Compound & Space group & Case & Functional & Ionization energy [eV] \\
\hline
Rb2PtC2 & P3 & (0001) surface & ML-r2SCAN & 1.6 \\
Ba4Sb2O9 & P63/m & (11-20) surface & ML-r2SCAN & 4.2 \\
Y2MgCo3Bi2Se10 & P21 & (101) surface & ML-r²SCAN+rVV10 & 5.3 \\
YCuSe2 & Pnma & (101) surface & ML-r2SCAN & 5.0 \\